Estimated by a model fitted to DFT

Crystal	Functional	Remark	Ideal work of separation [J m⁻²]
cubic Rh (111) deposited on orthorhombic InS (010)	ML-r2SCAN+rVV10	this method failed a lab check: work of separation	2.56
tetragonal Ba3SiO5 (001) deposited on orthorhombic Ca2Si (001)	ML-r2SCAN+rVV10	-	0.68
cubic NbN (100) deposited on orthorhombic ZrGe2 (001)	ML-r2SCAN+rVV10	-	1.91
tetragonal ZnF2 (100) deposited on tetragonal MgF2 (100)	ML-r2SCAN+rVV10	-	1.81
cubic Li3Sb (111) deposited on trigonal PtS2 (0001)	ML-r2SCAN+rVV10	-	0.74
Hf(0001) on Ni2Si(101) (Co2Si structure)	ML-r2SCAN+rVV10	this method has passed no lab check, and failed one on pairs that react	4.46
F-43m TbNiSb(110) on P42/nmc ZrO2(101)	ML-r2SCAN+rVV10	-	1.39
P63/mmc Hf(10-10) on P6/mmm CoSn(20-21)	ML-r2SCAN+rVV10	-	3.64
P4mm PbTiO3(100) on P-3m1 SrZn2P2(0001)	ML-r2SCAN+rVV10	-	0.91
cubic HoRh (111) deposited on hexagonal Ru7B3 (0001)	ML-r2SCAN+rVV10	-	4.04
cubic AgCl (110) deposited on cubic CaF2 (110)	ML-r2SCAN+rVV10	-	0.73
Im-3m Cr(110) on Fm-3m Ag(110)	ML-r2SCAN+rVV10	-	2.87
hexagonal Re (10-10) deposited on orthorhombic Ca2Ge (100)	ML-r2SCAN+rVV10	this method failed a lab check: work of separation	1.86
rhombohedral SbI3 (0001) deposited on cubic PbS (111)	ML-r2SCAN+rVV10	-	0.25
Pnnm PtGe2(010) on P21/m ZrTe3(001)	ML-r2SCAN+rVV10	-	0.83
Sn(100) on BN(0001) (layered boron nitride structure)	ML-r2SCAN+rVV10	this method failed its lab check	0.31
hexagonal ZrTe (10-10) deposited on orthorhombic ZrSi2 (010)	ML-r2SCAN+rVV10	-	2.05
Al-ended V2AlC (0001) covered by Ce (001)	ML-r2SCAN+rVV10	this method has passed no lab check, and failed one on pairs that react	2.6
hexagonal Hf (10-11) deposited on rhombohedral Al4C3 (0001)	ML-r2SCAN+rVV10	this method failed a lab check: work of separation	2.72
cubic Ag (111) deposited on cubic Cs (110)	ML-r2SCAN+rVV10	-	0.77
MgGa2O4 (001) covered by Ca (111)	ML-r2SCAN+rVV10	this method failed a lab check: a work of adhesion's change between two substrates	1.48
tetragonal Ti5Te4 (110) deposited on tetragonal NbGa3 (101)	ML-r2SCAN+rVV10	-	1.34
monoclinic NbSb2 (001) deposited on monoclinic ScTaO4 (110)	ML-r2SCAN+rVV10	this method failed a lab check: work of separation	1.55
P63/mmc Nb2GaC(10-10) on Fm-3m PbTe(100)	ML-r2SCAN+rVV10	this method failed a lab check: work of separation	0.91
cubic Cu3Au (100) deposited on orthorhombic Sr3GeO (010)	ML-r2SCAN+rVV10	this method failed a lab check: work of separation	1.31
cubic YAg (100) deposited on rhombohedral CrGeTe3 (0001)	ML-r2SCAN+rVV10	this method failed a lab check: work of separation	1.93
cubic PmPo (100) deposited on orthorhombic Y3TaO7 (010)	ML-r2SCAN+rVV10	this method failed a lab check: work of separation	1.02
cubic LaSn3 (111) deposited on cubic FeNi3 (100)	ML-r2SCAN+rVV10	-	3
tetragonal TiAl3 (112) deposited on rhombohedral NdAlO3 (10-14)	ML-r2SCAN+rVV10	this method failed a lab check: work of separation	1.49
monoclinic La2Si2O7 (001) deposited on hexagonal BeO (10-10)	ML-r2SCAN+rVV10	-	1.4
Pm-3m TiIr3(110) on Fm-3m TiN(100)	ML-r2SCAN+rVV10	-	3.01
cubic YRh2 (110) deposited on TaN (11-20) (P-6m2)	ML-r2SCAN+rVV10	-	3.81